Estimates, from a fitted model

% Ir2N: ML-estimated enthalpy of formation from the elements = 0.26 eV atom⁻¹